Surrogate-model predictions

Q: What does ML-estimated r2SCAN+rVV10 give for P63/mmc Cd(10-11) on P63mc InN(11-20) (remark: this method failed a lab check: work of separation)?
A: The ideal work of separation is 1.5 J m⁻².

Task: estimate the ML-estimated r2SCAN+rVV10 result for an Im-3m Ta(110)/Pm-3n V₃Sn(100) junction.
Answer: ideal work of separation 4.19 J m⁻²

Q: What does ML-estimated r2SCAN+rVV10 give for an I4₁/amd Mo₂N(100)/Pnnm PtGe₂(110) junction?
A: The ideal work of separation is 2.42 J m⁻².

Task: estimate the ML-estimated r2SCAN+rVV10 result for a Pmmn RuB₂(110)/P6₃/mmc ZrNi₃(10-11) junction.
Answer: ideal work of separation 4.75 J m⁻²

Task: estimate the ML-estimated r2SCAN+rVV10 result for a Fd-3m LuIr₂(100)/I4/mmm Sr₂TiO₄(001) junction (remark: this method failed a lab check: work of separation).
Answer: ideal work of separation 1.71 J m⁻²

Task: estimate the ML-estimated r2SCAN+rVV10 result for Pd(111) on Y2Si2O7(111) (thortveitite structure) (remark: this method failed a lab check: a work of adhesion's change between two substrates).
Answer: ideal work of separation 0.94 J m⁻²

Q: What does ML-estimated r2SCAN+rVV10 give for Fd-3m SrPd2(100) on F-43m ZnSe(100) (remark: this method failed a lab check: work of separation)?
A: The ideal work of separation is 1.95 J m⁻².

Task: estimate the ML-estimated r2SCAN+rVV10 result for Cmcm YGe(010) on R-3m Ca2AsI(0001) (remark: this method failed a lab check: work of separation).
Answer: ideal work of separation 0.48 J m⁻²

Q: What does ML-estimated r2SCAN+rVV10 give for Fm-3m VH2(111) on P63/mmc Co(10-10)?
A: The ideal work of separation is 3.63 J m⁻².

Q: What does ML-estimated r2SCAN+rVV10 give for R-3m CuAlO2(01-12) on Fm-3m LaN(100)?
A: The ideal work of separation is 0.97 J m⁻².

Q: What does ML-estimated r2SCAN+rVV10 give for a P6₃/mmc Zr(10-10)/P4₂/nmc ZrO₂(001) junction (remark: this method failed a lab check: work of separation)?
A: The ideal work of separation is 2.55 J m⁻².

Task: estimate the ML-estimated r2SCAN+rVV10 result for a P4/mmm FeNi(001)/Pm-3m YAg(110) junction.
Answer: ideal work of separation 2.73 J m⁻²

Task: estimate the ML-estimated r2SCAN+rVV10 result for P6/mmm Li3N(10-10) on Pnma MoO3(100).
Answer: ideal work of separation 1.49 J m⁻²

Task: estimate the ML-estimated r2SCAN+rVV10 result for Im-3m Mo(110) on I4/m Hf5Te4(100).
Answer: ideal work of separation 2.1 J m⁻²

Q: What does ML-estimated r2SCAN+rVV10 give for a P6/mmm YGa₂(0001)/P6₃/mmc Ti₂GaC(0001) junction?
A: The ideal work of separation is 3.97 J m⁻².

Q: What does ML-estimated r2SCAN+rVV10 give for a Cmcm BaPd(111)/Fm-3m ZrO₂(111) junction (remark: this method failed a lab check: work of separation)?
A: The ideal work of separation is 0.84 J m⁻².